compound	symmetry	case	method	remark	result
Ni2FeO6	P-1	-	ML-r2SCAN+U+rVV10	-	formation energy per atom -0.8 eV atom⁻¹
ZrSe2 monolayer/Sb(01-12) interface	-	-	ML-r2SCAN+rVV10	-	work per unit area to rigidly separate the interface 0.4 J/m2
Cs5PtAs2	Cmcm, #63	-	ML-r2SCAN+rVV10	-	estimated E_g 0.0 eV
hexagonal HfB2(10-11)/monoclinic BiScO3(010) interface	-	-	ML-r2SCAN+rVV10	this method failed a lab check	work of separation (WoS) 2.4 J/m2
InxAl1−xAs (x = 0.5625)/In0.125Al0.875As0.4375Sb0.5625 heterojunction (substrate: InP(001))	-	-	ML-HSE06 + spin-orbit coupling	this method failed a lab check	electron barrier from In0.5625Al0.4375As into In0.125Al0.875As0.4375Sb0.5625 0.5 eV
PtAlNbO6	Fmm2, #42	(110) slab	ML-r2SCAN meta-GGA	-	ionization potential (IP) 7.1 eV
LaYCo	P2_1/m, #11	-	ML-r2SCAN meta-GGA	-	plasma frequency 2.4 eV
Co3MnTe4	P-43m, #215	-	ML-r2SCAN meta-GGA	-	estimated E_g 0.2 eV
Si0.51Hf0.28Ti0.21O2 glass	-	-	ML-r2SCAN+rVV10	a learned potential made the glass	per-atom formation energy -3.2 eV atom⁻¹
amorphous Ta54La24Nb22 oxide	-	-	ML-r2SCAN+rVV10	a learned potential made the glass	Young's modulus (Y) 81 GPa
AgCoS2	P63/mmc	(10-10) surface, from the bulk band edges	ML-HSE06 hybrid DFT	-	ionization potential (IP) 6.1 eV
BaLuCr2Se5	Pmma, #51	-	ML-r2SCAN+U and PBEsol+U	-	ε(0) 19
Al3BC3	P6_3cm, #185	Al-site vacancy (V_{Al})	ML-DD-RSH-CAM	further charges may be stable	acceptor ionization energy (0/−1) 1.1 eV
Al2Ge5O13	C2/c, #15	-	ML-r2SCAN+rVV10	-	electron band mass 0.3 mₑ
β-(AlxGa1−x)2O3 (x = 0.25)/β-Al0.5In0.25Ga1.25O3 heterojunction (substrate: β-Al0.25In0.25Ga1.5O3(010))	-	-	an ML model of a dielectric-dependent hybrid + spin-orbit coupling	this method failed a lab check	hole barrier from β-Al0.5Ga1.5O3 into β-Al0.5In0.25Ga1.25O3 0.0 eV
ordered Cs0.25K0.75Cu2Te1.5S4.5P2	Cc, #9	-	ML-r2SCAN+rVV10	-	electron band mass 1.6 mₑ
Li2SiF6	Pnc2, #30	-	ML-r2SCAN+rVV10	-	bulk elastic modulus 54 GPa
monolayer BiOCl on Ir(110)	-	-	ML-r2SCAN+rVV10 with HSE06 band edges	this method failed a lab check	n-SBH -0.2 eV
InxAl1−xAs (x = 0.875)/In0.5625Al0.4375As0.6875Sb0.3125 heterojunction (substrate: GaSb(001))	-	-	ML-HSE06 + spin-orbit coupling	this method failed a lab check	electron barrier from In0.875Al0.125As into In0.5625Al0.4375As0.6875Sb0.3125 0.5 eV
cubic GaP(110)/monoclinic MnPS3(001) interface	-	-	ML-r2SCAN+rVV10 with HSE06 band edges	-	hole barrier from GaP into MnPS3 1.1 eV
V4Ag3Pd8Au3Se2	P1, #1	-	ML-r2SCAN+rVV10	-	formation energy per atom -0.3 eV atom⁻¹
ordered Zn0.5Cd0.5Se	R-3m, #166	(11-20) slab	ML-r2SCAN+rVV10	-	ionization potential (IP) 5.5 eV
LaCuSe2	P21/c	Zr on La's site	ML-DD-RSH-CAM	further charges may be stable	donor level (+1/0) above E_v 1.5 eV
Sn2GeI6	Fddd, #70	-	ML-r2SCAN+rVV10	-	electron band mass 0.4 mₑ